Surrogate-model predictions

According to surrogate r2SCAN+rVV10, the hexagonal Ho (0001)/orthorhombic Ba2ZnAs2 (110) interface (remark: this method failed a lab check: work of separation) has a work of separation of 1.37 J m-2. According to surrogate r2SCAN+rVV10, the cubic Yb (100)/orthorhombic AlGaN2 (100) [wurtzite (11-20)] interface (remark: this method failed a lab check: work of separation) has a work of separation of 2.2 J m-2. At the surrogate r2SCAN+rVV10 level, the cubic Na (110)/cubic Nb (111) interface shows a work of separation of 1.28 J m-2. According to surrogate r2SCAN+rVV10, the hexagonal Re (10-10)/tetragonal Ta2Se (001) interface has a work of separation of 1.5 J m-2.